Rough figures, taken from calculations and perturbed at random

[approximate DFT-HSE06] alpha-Al2O3 (R-3c), Zn on Al's site next to Zr on Al's site: acceptor ionization energy (0/1−) = 6.92 eV
[approximate DFT-r2SCAN] HfO2 (P21/c), F migration by the interstitial mechanism, monoclinic, charge -1: migration barrier within the (1 0 0) plane = 2.15 eV
[approximate DFT-r2SCAN] zinc-blende aluminium arsenide (F-43m, cubic), migration of the nitrogen interstitial, neutral, unpaired electrons: 1: migration barrier in all three dimensions = 1.81 eV
[approximate DFT-HSE06] diamond-cubic germanium (Fd-3m, cubic), Si_Ge–H_i complex: association energy for EF at the CBM (> 0 is attractive) = 0.11 eV
[approximate DFT-HSE06] diamond cubic Si (Fd-3m), interstitial F next to interstitial F: association energy for EF at midgap (> 0 is attractive) = 0.74 eV
[approximate DFT-HSE06] wurtzite gallium mononitride (P63mc, hexagonal), As_N–Be_i complex (remark: the host may rearrange around As_N–Be_i(0)): association energy for neutral defects (> 0 is attractive) = 0.53 eV
[approximate DFT-HSE06] hexagonal La2O3 (P-3m1), Sr on La's site next to a vacancy of O: association energy for neutral defects (> 0 is attractive) = 3.72 eV
[approximate DFT-HSE06] w-aluminium nitride, C_N–H_i complex: association energy for C_N^1- + H_i^1- → (C_N–H_i)^2- (> 0 is attractive) = -0.5 eV